| Crystal | Symmetry | System | Method | Remark | Result |
|---|---|---|---|---|---|
| ZnGa2SiO6 | Pbcm | - | ML-r2SCAN | - | formation energy -2.3 eV atom⁻¹ |
| I41/amd YSi2(001) on R-3m BaSiF6(10-10) | - | - | ML-r2SCAN+rVV10 | this method failed a lab check | work of separation W_sep 0.3 J/m² |
| P6_3/mmc Pt2B(10-10)/Pm-3m CsPbF3(110) contact | - | - | ML-r2SCAN+rVV10 with HSE06 band edges | this method failed a lab check | Schottky barrier Φn 2.0 eV |
| Y5ScAl10Zn2Cr2 | Immm | - | ML-r2SCAN | - | G 63 GPa |
| C2/c LaNbO4(110) on F-43m InP(110) | - | - | ML-r2SCAN+rVV10 | this method failed a lab check | work of separation W_sep 0.6 J/m² |
| HoAl3Ir4GeSb3 | R3m | - | ML-r2SCAN | - | intrinsic resistivity at 300 K 45 uOhm cm |
| YPt2 on a BeTe(110) substrate | - | - | ML-r2SCAN with HSE06 band edges | this method failed a lab check | Schottky barrier Φn 1.7 eV |
| MgZn7Sn8P16 | I-42d | - | ML-r2SCANh | - | high-frequency dielectric constant 9 |
| BaLu2Te4 | P312 | - | ML-r2SCAN | - | hole eff. mass 0.5 m_e |
| C10H16ClNO | P2_1 | - | ML-HSE06 | - | predicted band gap 5.2 eV |
| (111) Au15Al4 surface | I-43d | - | ML-RPBE | - | Ead of O using RPBE 0.1 eV |
| CuZrO3 | P21 | - | ML-r2SCAN | - | predicted band gap 0.9 eV |
| FeAsPuO6 | P-31c | - | ML-r2SCAN | - | high-frequency dielectric constant 6.1 |
| β-In0.25Ga1.75O3/β-Al0.75Ga1.25O3 on β-Al0.5Ga1.5O3(001) | - | - | an ML model of a dielectric-dependent hybrid + spin-orbit coupling | this method failed a lab check | conduction-band edge of β-Al0.75Ga1.25O3 above that of β-In0.25Ga1.75O3 0.9 eV |
| Sn7GeO16 | Pm | O migration by the vacancy mechanism, charge: -2, path: the easiest | ML-r2SCAN on a learned potential's paths | - | migration barrier 1.3 eV |
| LaCeSe2O | Cmcm | - | ML-HSE06 | - | predicted band gap 1.5 eV |
| amorphous N73Al27 oxynitride with 49% N | - | - | ML-r2SCAN+rVV10 | a learned potential made the glass | energy of formation from the elements -1.2 eV atom⁻¹ |
| Pb(111)/MgGa2O4(001) interface | - | - | ML-r2SCAN+rVV10 with HSE06 band edges | - | Schottky barrier Φn 1.3 eV |
| Au3Zn on a β-Ga2O3(-201) substrate | - | - | ML-r2SCAN with HSE06 band edges | this method failed a lab check | Schottky barrier Φn 0.7 eV |
| (20-21) KPd4Cu surface | P-6m2 | - | ML-r2SCAN | - | surface formation energy 1.1 J/m² |
| (116) Y2Zr5TiC4 surface | I4/mmm | - | ML-r2SCAN | - | work function φ 3.2 eV |
| BaCu2O3 | Cmmm | - | ML-r2SCAN | - | bulk modulus B0 100 GPa |
| YFe2RuB2 | R-3m | ruthenium vacancy hopping, path: the easiest | ML-r2SCAN on a learned potential's paths | - | migration barrier 3.0 eV |
| AgNbO3/PbHf0.5Ti0.5O3 on KTaO3(001) | - | - | an ML model of a dielectric-dependent hybrid + spin-orbit coupling | this method failed a lab check | conduction-band edge of PbHf0.5Ti0.5O3 above that of AgNbO3 1.1 eV |